Approximate values from a learned model for possibly hypothetical materials (not first-principles results):

GeReF6 (R-3) by ML-r2SCAN+U, with HSE06's ε∞ -> static dielectric constant 11.7
Cs3TcO5 (P-42_1m) by ML-r2SCAN0 -> static dielectric constant 8.0
MgTl2SiP4 (I-42m) by ML-r2SCAN meta-GGA -> static dielectric constant 15.4
ZnNiO2 (P4/m) by ML-HSE06 hybrid DFT -> static dielectric constant 8.8